Estimates from a network trained on simulations for known or invented materials (not simulated directly):

When 45.6HfO$_{2}$·37.4SiO$_{2}$·9.4Lu$_{2}$O$_{3}$·7.6Al$_{2}$O$_{3}$ glass is calculated with ML-r2SCAN (remark: a learned potential made the glass), the static relative permittivity ε$_{r}$ is 11.0.
When AlO$_{1.128}$N$_{0.248}$ glass is calculated with ML-r2SCAN (remark: a learned potential made the glass), the static relative permittivity ε$_{r}$ is 8.9.
When amorphous Ni40Hf37Al23 oxide is calculated with ML-r2SCAN (remark: a learned potential made the glass), the static relative permittivity ε$_{r}$ is 14.8.
When Si$_{66}$H$_{34}$ glass (2.056 g/cc) is calculated with ML-r2SCAN (remark: a learned potential made the glass), the static relative permittivity ε$_{r}$ is 12.0.